# Predictions of a model fitted to DFT for possibly hypothetical materials

## Ca2Ag3Cu (space group Cm, no. 8)
ML-r2SCAN meta-GGA results
ρ0λ along the best axis: 13.5 ×10⁻¹⁶ Ω m²

## Sc2V13Cr10Co2Ru2 (space group P4mm, no. 99)
ML-r2SCAN meta-GGA results
ρ0λ along the best axis: 10.9 ×10⁻¹⁶ Ω m²

## La2MgSi3 (space group P-6m2, no. 187)
ML-r2SCAN meta-GGA results
ρ0λ along the best axis: 39.7 ×10⁻¹⁶ Ω m²

## Hf2LaN (space group P4/mmm)
ML-r2SCAN meta-GGA results
ρ0λ along the best axis: 11.5 ×10⁻¹⁶ Ω m²

## Mo3Ir (space group Cmmm)
ML-r2SCAN meta-GGA results
ρ0λ along the best axis: 6.37 ×10⁻¹⁶ Ω m²

## ScBa2YPd (space group P4/mmm)
ML-r2SCAN meta-GGA results
ρ0λ along the best axis: 23.5 ×10⁻¹⁶ Ω m²

## BaRh2AsAg (space group Cmcm, no. 63)
ML-r2SCAN meta-GGA results
ρ0λ along the best axis: 19.8 ×10⁻¹⁶ Ω m²

## Sc4P3As (space group R3m, no. 160)
ML-r2SCAN meta-GGA results
ρ0λ along the best axis: 52.5 ×10⁻¹⁶ Ω m²

## VNi15Al4 (space group P4/m, no. 83)
ML-r2SCAN meta-GGA results
ρ0λ along the best axis: 18.0 ×10⁻¹⁶ Ω m²

## Y5RuPt2 (space group Pbam)
ML-r2SCAN meta-GGA results
ρ0λ along the best axis: 23.8 ×10⁻¹⁶ Ω m²

## CaY2Mn2Pd3Au6 (space group P2/m, no. 10)
ML-r2SCAN meta-GGA results
ρ0λ along the best axis: 16.0 ×10⁻¹⁶ Ω m²

## As3MgS8 (space group R-3m)
ML-r2SCAN+rVV10 results
ρ0λ along the best axis: 27.4 ×10⁻¹⁶ Ω m²

## Ca3Y9Si2Ni28Te6 (space group R-3m, no. 166)
ML-r2SCAN meta-GGA results
ρ0λ along the best axis: 23.1 ×10⁻¹⁶ Ω m²

## IrNi4Pt (space group C2/m, no. 12)
ML-r2SCAN meta-GGA results
ρ0λ along the best axis: 6.54 ×10⁻¹⁶ Ω m²

## Ca4Pd4Si3 (space group C2/c)
ML-r2SCAN meta-GGA results
ρ0λ along the best axis: 21.8 ×10⁻¹⁶ Ω m²

## NiW3 (space group Immm, no. 71)
ML-r2SCAN meta-GGA results
ρ0λ along the best axis: 8.6 ×10⁻¹⁶ Ω m²

## ScNiGa5 (space group P4/mmm, no. 123)
ML-r2SCAN meta-GGA results
ρ0λ along the best axis: 10.6 ×10⁻¹⁶ Ω m²

## Hf3Nb2PtSe3 (space group P-62m, no. 189)
ML-r2SCAN meta-GGA results
ρ0λ along the best axis: 17.5 ×10⁻¹⁶ Ω m²

## Ir2NbS3 (space group P2_1/m, no. 11)
ML-r2SCAN+rVV10 results
ρ0λ along the best axis: 16.0 ×10⁻¹⁶ Ω m²

## Sc2AlAu2Ga3 (space group Cm, no. 8)
ML-r2SCAN meta-GGA results
ρ0λ along the best axis: 17.0 ×10⁻¹⁶ Ω m²

## Ti5Si (space group C2/m, no. 12)
ML-r2SCAN meta-GGA results
ρ0λ along the best axis: 15.0 ×10⁻¹⁶ Ω m²

## Ca3Rh2Ge7 (space group Cmmm)
ML-r2SCAN meta-GGA results
ρ0λ along the best axis: 11.9 ×10⁻¹⁶ Ω m²

## CaCrFeSn2 (space group Imm2)
ML-r2SCAN meta-GGA results
ρ0λ along the best axis: 24.7 ×10⁻¹⁶ Ω m²

## Ga8Ge (space group I4/mmm, no. 139)
ML-r2SCAN meta-GGA results
ρ0λ along the best axis: 6.29 ×10⁻¹⁶ Ω m²